README: all listed values are machine-learned estimates of what the stated method would give and should not be cited as calculations or measurements. Some random noise has been added.

The value we adopt for the estimated HSE06 pairing energy (isolated neutral defects minus neutral pair, positive if bound) of Au at an interstitial site with an extra Mo atom between lattice sites as its nearest neighbour in In2O3 is about 0.69 eV.
The estimated HSE06 data give the pairwise binding energy for Bi at a site normally held by Ga and substitutional Sb on the Ga site side by side in GaAs (remark: all defects neutral) as about 0.6 eV.
In the case of the vanadium interstitial with a single Be atom replacing B as its nearest neighbour in BN (P63/mmc), the binding energy (neutral pair relative to its separate neutral parts, positive if bound) from estimated HSE06 is 4.35 eV.
Here the neutral-pair binding energy (positive when the pair is more stable than its separate neutral parts) for a complex of one Zn atom in an interstitial position and a single F interstitial at nearest-neighbour separation in GaN (P63mc) is given by estimated HSE06 as 3.1 eV.
The estimated HSE06 data give the defect-defect binding energy for the nearest-neighbour pair of interstitial Zr and Sr on the C sublattice in diamond (remark: all defects neutral) as 7.5 eV.
Evaluating the pairing energy (isolated neutral defects minus neutral pair, positive if bound) for zinc-blende CdTe containing the Pd interstitial and O occupying one Te site as nearest neighbours with estimated HSE06 gives about 0.59 eV.
The table lists the estimated HSE06 defect-pair binding energy for the 1NN complex of Bi at a site normally held by O with the Al interstitial in rutile GeO2 (remark: all defects neutral) as about 0.1 eV.
With the estimated HSE06 functional, the pair binding energy (neutral charge states, negative if unbound) for Cr at an interstitial site next to Au at a site normally held by Ga in In0.5Ga0.5As, with In and Ga in alternate (001) planes (the real alloy is mostly random) works out to about 1.5 eV.
The predicted association energy (energy released on pairing, with all species neutral) for one Sr atom in place of a host In atom as a nearest neighbour of interstitial O in InP, using estimated HSE06, is 1.1 eV.
Next is the first-neighbour pair formed by substitutional Ga on the Mo site and an empty S lattice site in bulk 2H-MoS2, where estimated HSE06 puts the neutral-pair binding energy at 1.8 eV.
For the pairwise binding energy of Br on the C sublattice and an interstitial Fe atom on neighbouring sites in SiC (P63mc) (remark: all defects neutral), estimated HSE06 yields 0.3 eV.
The estimated HSE06 prediction for the binding energy (drop in energy from two distant neutral defects to one neutral pair) of the Cd-on-In substitution and the O monovacancy in adjacent positions in the InGaZnO4 (P2/m) lattice is 2.6 eV.
